All results below come from a machine-learned surrogate that estimates what the named method would give; none is a calculation or measurement. Some random noise has been added.

Property: complex binding energy (sum of the two neutral formation energies minus that of the neutral pair); system: the Te monovacancy and Re at a site normally held by Cd in adjacent positions in the zinc-blende CdTe lattice; ML-estimated HSE06 value: -0.2 eV.
For Si on the O sublattice immediately neighbouring interstitial H in wurtzite ZnO (remark: all defects neutral), ML-estimated HSE06 gives the binding energy as 1.7 eV.
For GaP (F-43m) with the Al_i defect sitting right next to Sb occupying one P site, ML-estimated HSE06 gives the neutral complex binding energy as about 0.52 eV.
The complex binding energy (sum of the two neutral formation energies minus that of the neutral pair) that ML-estimated HSE06 assigns to the 1NN complex of a single S atom replacing O with a vacancy on the O sublattice in Y2O3 is 1.0 eV.
Entry for a vacancy on the Si sublattice directly beside the Ga-on-Si substitution in β-Si3N4 (remark: all defects neutral): ML-estimated HSE06 pair binding energy = 0.59 eV.
Density functional theory with ML-estimated HSE06 puts the binding energy (cost of moving the two defects far apart, all species neutral) for an extra Ti atom between lattice sites and a single Ni atom replacing La in adjacent positions in the rhombohedral LaAlO3 lattice at 6.11 eV.
With the ML-estimated HSE06 functional, the neutral-pair binding energy (positive when the pair is more stable than its separate neutral parts) for the nearest-neighbour pair of one H atom adsorbed on the sheet and one Pd atom in place of a host Te atom in monolayer MoTe2 works out to 1.4 eV.
Using ML-estimated HSE06, we find that the neutral binding energy (referenced to the two isolated neutral defects, positive if pairing is favoured) for Ru on the Ga sublattice paired with Pd substituting for Ga at nearest-neighbour distance in wurtzite GaN is 1.40 eV.
For the association energy (energy released on pairing, with all species neutral) for one Cu atom in an interstitial position immediately neighbouring an empty Al lattice site in α-Al2O3, the ML-estimated HSE06 value is about 10.6 eV.
As for a pair of adjacent defects in Al2O3 (R-3c) comprising interstitial Ru and interstitial Mo, the neutral binding energy (referenced to the two isolated neutral defects, positive if pairing is favoured) with ML-estimated HSE06 comes out at -0.36 eV.
Turning to one Ag atom in place of a host Sc atom as a nearest neighbour of an interstitial Sc atom in bixbyite Sc2O3, the ML-estimated HSE06 pairing energy (isolated neutral defects minus neutral pair, positive if bound) amounts to about 7.4 eV.
Based on ML-estimated HSE06, the neutral-pair binding energy (positive when the pair is more stable than its separate neutral parts) for a pair of adjacent defects in zinc-blende ZnSe comprising Sr on the Zn sublattice and a single S atom replacing Se is estimated at about 0.53 eV.
